Estimates from a network trained on simulations for materials that may not exist (not first-principles results):

With ML-r2SCAN+U, we obtain for BaU2Ge3O11 (space group R3) a rigidity modulus of 32.8 GPa. Calculations on the interface between La2Ni3 and In2AsP(001) with ML-r2SCAN with HSE06 band edges (remark: this method failed a lab check) yield a barrier height ΦBn of -0.35 eV. With ML-r2SCAN+rVV10 with HSE06 band edges, we obtain for I4/m Nb5Te4(100) on a P63mc CdS(0001)B substrate, lattice match 4 (remark: this method failed a lab check) a barrier height ΦBn of 0.30 eV. Calculations on the interface between Mo8P5 and AlGaN2(000-1) with ML-DFT (r2SCAN) yield an energy per unit interface area of 1.86 J m-2.